Approximate values from a learned model for real and hypothetical materials (not first-principles results):

Ba7SrMg16As16 in I4/mcm was studied in ML-r²SCAN, where its maximum phonon frequency equals 345 cm^-1.
Within ML-r²SCAN+rVV10, RaCaTe2 in P4/mmm is found to have a maximum phonon frequency of 184 cm^-1.
Th4Al6ReN in P-1 was studied in ML-r²SCAN, where its maximum phonon frequency equals 444 cm^-1.
MgZn2Sn2 in Pbcn was studied in ML-r²SCAN, where its maximum phonon frequency equals 240 cm^-1.
Na2SrV4O12 in P4/nbm was studied in ML-r²SCAN, where its maximum phonon frequency equals 1033 cm^-1.
Within ML-r²SCAN+rVV10, V2YTe2 in P63/mmc is found to have a maximum phonon frequency of 264 cm^-1.
Within ML-r²SCAN, Rh5GaSn3 in P63/mcm is found to have a maximum phonon frequency of 261 cm^-1.
LuV(SiO3)2 in P-1 was studied in ML-r²SCAN+U, where its maximum phonon frequency equals 1077 cm^-1.